compound & space group & case & method & remark & result \\
\hline
Ta$_{5}$Sb$_{4}$ on AlGaN$_{2}$(0001) & - & - & ML-r²SCAN with HSE06 band edges & this method failed a lab check & Φ$_{Bn}$ 1.2 eV \\
TeSe2 & R-3m & N on Se's site, in the growth that favours it most & ML-r²SCAN+rVV10 with HSE06 band edges & further charges may be stable & energy of defect formation with the Fermi level at the gap centre 3.3 eV \\
MgF$_{2}$(110) contacted by body-centered cubic W(110), coincidence cell 3 & - & - & ML-r²SCAN+rVV10 with HSE06 band edges & this method failed a lab check & Φ$_{Bn}$ 2.9 eV \\
solid solution of indium in rhodium at a temperature of 550 K & - & - & ML-r2SCAN & - & free energy of grain boundary segregation -0.5 eV \\
BiNd$_{3}$O$_{6}$ & Ia-3, #206 & - & ML-r2SCAN & 4f levels left out & estimated band gap E$_{g}$ 2.8 eV \\
SnNi$_{6}$Mn$_{3}$Ca$_{3}$S$_{13}$ & C2/c, #15 & - & ML-r2SCAN & - & modulus of rigidity (G) 33 GPa \\
Ba$_{2}$TiO$_{4}$(001) contacted by Pt(111) & - & - & ML-r²SCAN+rVV10 with HSE06 band edges & this method failed a lab check & Φ$_{Bn}$ 3.7 eV \\
In0.1875Al0.0625Ga0.75As/Zn0.375Cd0.5Mg0.125S on GaAs(001) & - & - & ML-HSE06+SOC & this method failed a lab check & valence band discontinuity ΔE$_{v}$ (positive if higher in In$_{0.1875}$Al$_{0.0625}$Ga$_{0.75}$As) 1.6 eV \\
AgVTa & Pmma, #51 & (001) surface & ML-r2SCAN & - & electron work function 4.0 eV \\
NiBa$_{2}$SeO$_{6}$ & P2$_{1}$/c, #14 & (112) surface & ML-r2SCAN & - & IP 5.6 eV \\
TlSc$_{2}$Ca & Fm-3m, #225 & - & ML-r²SCAN, quasi-harmonic to first order & - & direction-averaged linear expansion coefficient α$_{L}$(300 K) computed with the r2SCAN functional 16 10⁻⁶/K \\
YSc4AlBi4Pd6 & F-43m & - & ML-r2SCAN & - & free-carrier plasma frequency 1.5 eV \\
Rb2SeCl8 & C2/m & - & ML-r²SCAN+rVV10 & - & hole eff. mass 3.0 m₀ \\
Yb3Cu3SnSbAu2 & P-6m2 & (10-10) surface & an ML model of the study of adsorption in HSE06 (starting from r²SCAN's structures) & - & adsorption energy E$_{ads}$ of Cl at the HSE06 level -2.3 eV \\
BaMgC & Cmcm & - & ML-r2SCAN & - & formation enthalpy 0.0 eV per atom \\
Rh$_{2}$GaBiS$_{6}$ & P2$_{1}$/m, #11 & (10-1) surface, from the bulk band edges & ML-HSE06 & - & IP 5.8 eV \\
KCuPdSe5 & Cmc21 & K and Pd on each other's sites, charge: 0 & ML-r²SCAN+rVV10 & - & E$_{f}$ (close antisite pair) 2.2 eV \\
amorphous Al73Bi27 oxide & - & - & ML-r²SCAN with HSE06's shift & a learned potential made the glass; this method failed a lab check & estimated Tauc-plot optical bandgap 4.1 eV \\
interface of AlP$_{0.8125}$Sb$_{0.1875}$ with In$_{0.4375}$Ga$_{0.5625}$As$_{0.125}$P$_{0.875}$, pseudomorphic on Al$_{0.5}$Ga$_{0.5}$P(001) & - & - & ML-HSE06+SOC & this method failed a lab check & conduction band discontinuity ΔE$_{c}$ (positive if higher in In$_{0.4375}$Ga$_{0.5625}$As$_{0.125}$P$_{0.875}$) 0.5 eV \\
Hf4ZrP5 & I4/m & neutral P vacancy, P-rich & ML-r2SCAN & - & formation energy E$_{f}$ 3.4 eV \\
FeLa$_{2}$Ge$_{2}$ & C2/m, #12 & (31-1) surface & ML-r2SCAN & - & electron work function 3.1 eV \\
Sr$_{2}$TaSbPd$_{6}$Ru$_{3}$Au & R3m, #160 & - & ML-r2SCAN & - & modulus of rigidity (G) 46 GPa \\
ordered RbBi$_{2}$Br$_{3.5}$Cl$_{3.5}$ & P-1, #2 & - & ML-HSE06 & - & estimated band gap E$_{g}$ 3.8 eV \\
Al in Au at 400 K & - & - & ML-r2SCAN & - & free energy of grain boundary segregation -0.3 eV \\